Machine-learning estimates, not calculations

When a complex of carbon in place of one hafnium atom and substitutional silicon on the oxygen sublattice in ferroelectric orthorhombic HfO2 is calculated with ML-estimated HSE06, the neutral binding energy is 3.6 eV.
When a single Ga atom replacing As as a nearest neighbour of Hf occupying one Ga site in zinc-blende GaAs is calculated with surrogate HSE06, the complex binding energy for total charge +1 is 0.34 eV.
When the K_i defect directly beside an empty Zr lattice site in monoclinic ZrO2 is calculated with ML-predicted HSE06, the binding energy with pair and constituents neutral is 5.33 eV.
When interstitial F beside Sc on the Zr site in Hf0.5Zr0.5O2 in hafnia's polar orthorhombic form, with Hf and Zr in alternate (001) planes is calculated with ML-predicted HSE06, the fixed-charge binding energy (q = 0) is 0.97 eV.
When niobium in place of one zinc atom next to a hydrogen interstitial in wurtzite ZnO is calculated with ML-estimated HSE06, the binding energy (positive if they attract) (Nb_Zn(+2) + H_i(+1) → Nb_Zn–H_i(+3)) is -0.9 eV.
When the first-neighbour pair formed by Li at a site normally held by B and O substituting for N in c-BN is calculated with estimated HSE06, the binding energy when E_F lies at mid-gap is 3.14 eV.
When Na at an interstitial site and a single Cl atom replacing C side by side in 4H-SiC is calculated with ML-predicted HSE06, the binding energy of the pair in charge state +2 is 0.16 eV.
We ran ML-HSE06 on Sn occupying one In site paired with Re on the Ga sublattice at nearest-neighbour distance in InGaZnO4 [P2/m] (an ordered alloy) and found that its pair binding energy (Re_Ga(+4) + Sn_In(+1) → Re_Ga–Sn_In(+5)) is -1.16 eV.
When the Cl interstitial adjacent to Al at a site normally held by Si in diamond cubic Si is calculated with ML-predicted HSE06, the energy released by the reaction Al_Si(-1) + Cl_i(+1) → Al_Si–Cl_i(0) is 1 eV.
We ran surrogate HSE06 on As on Ga's site next to interstitial H in wurtzite GaN and found that its binding energy (positive if they attract) (Fermi level at mid-gap) is -0.33 eV.
We ran ML-estimated HSE06 on an empty Zn lattice site and one S atom in an interstitial position on neighbouring sites in zinc-blende ZnS and found that its fixed-charge binding energy for v_Zn(0) + S_i(+1) → v_Zn–S_i(+1) is 2.37 eV.
When interstitial H directly beside W at a site normally held by Al in α-Al2O3 [R-3c] is calculated with estimated HSE06, the binding energy (positive if they attract) (W_Al(+3) + H_i(+1) → W_Al–H_i(+4)) is -1.2 eV.
We ran ML-predicted HSE06 on Sc on the Ga site beside P in place of one In atom in In0.5Ga0.5As, with In and Ga in alternate (001) planes (the real alloy is mostly random) and found that its complex binding energy for total charge 0 is 0.31 eV.
When the Lu_Si-N_O complex in α-quartz SiO2 is calculated with estimated HSE06, the stabilization energy of the pair in Lu_Si(+1) + N_O(+1) + h⁺ → Lu_Si–N_O(+3) is 3.38 eV.
We ran estimated HSE06 on a complex of Cd on the Si site and substitutional Cd on the Si sublattice in β-Si3N4 [P63/m] and found that its neutral-state association energy is 0.74 eV.
When the C_O-Mg_Cu pair in Cu2O [Pn-3m] is calculated with estimated HSE06, the binding energy (positive if they attract) (between neutral defects) is 1.73 eV.